Compound & Symmetry & Case & Functional & Remark & Result \\
\hline
Pt/AlGaSb2(110) Schottky contact & - & - & ML-DFT (r2SCAN) & - & interface energy -2.4 J/m² \\
Sr0.5Ca0.5SnO3/YScO3 on GdScO3(001) & - & - & an ML model of a dielectric-dependent hybrid+SOC & this method failed a lab check & electron barrier from the first layer into the second 2.8 eV \\
BeIn4Se7 & C2 & (100) surface, from the bulk band edges & ML-hybrid DFT (HSE06) & - & ionization potential 6.5 eV \\
LiCa2I5 & P21/c & - & ML-r2SCAN+rVV10 & - & bulk modulus 19 GPa \\